According to ML-r2SCAN+rVV10, amorphous Sb-Ge-S-Se (25 at.% Ge, 23 at.% S and 17 at.% Se, balance Sb) (remark: a learned potential made the glass) has a modulus of elasticity of 28.5 GPa.
At the ML-r²SCAN level, Al$_2$BaGaPt (space group I4mm) shows a ħω_p of 4.70 eV.
According to ML-r²SCAN, As$_9$Nd$_{10}$O$_{40}$Si (space group R3m) has a modulus of rigidity (G) of 41.8 GPa.
According to ML-r²SCAN, Ni2Mo22N33 (space group P63/mcm) has a bulk modulus B of 282 GPa.